Surrogate-model predictions

Compound, Space group, System, Functional, Binding energy of the complex (positive if bound) for Fermi level at the conduction band minimum [eV]
monoclinic HfO2, "P21/c, #14", defect pair of a lanthanum dopant on a hafnium site and the fluorine interstitial (La_{Hf}–F_{i}), ML-estimated HSE06 hybrid DFT, 0.43